Y4MgIn3 (I4/mmm) was studied in ML-r²SCAN, where its unscreened Drude plasma energy equals 2.85 eV. Within ML-r²SCAN, orthorhombic NdMg2Ni10 (Fmmm) is found to have an unscreened Drude plasma energy of 3.24 eV. rhombohedral ScSrPtGe (R3m) was studied in ML-r²SCAN+rVV10, where its unscreened Drude plasma energy equals 3.37 eV. Within ML-r²SCAN, tetragonal La2Pd3ZnSn4 (P-4m2) is found to have an unscreened Drude plasma energy of 4.56 eV. Within ML-r²SCAN, hexagonal MoCrGaN (P63mc) is found to have an unscreened Drude plasma energy of 2.36 eV. rhombohedral EuZr13Ti2InGe2Au (R-3m) was studied in ML-r²SCAN, where its unscreened Drude plasma energy equals 2.16 eV. rhombohedral Ba2Zn6SnB (R-3m) was studied in ML-r²SCAN, where its unscreened Drude plasma energy equals 3.24 eV. ScRh4Al3 (P4/mmm) was studied in ML-r²SCAN, where its unscreened Drude plasma energy equals 3.79 eV. Within ML-r²SCAN, trigonal Y3MnRu2 (P-3m1) is found to have an unscreened Drude plasma energy of 3.30 eV. cubic HfAlPd2 (Fm-3m) was studied in ML-r²SCAN, where its unscreened Drude plasma energy equals 5.14 eV. MgFeIr6 (P4/mmm) was studied in ML-r²SCAN, where its unscreened Drude plasma energy equals 4.48 eV. Within ML-r²SCAN, monoclinic Ca2Ga3Al (Cm) is found to have an unscreened Drude plasma energy of 3.29 eV.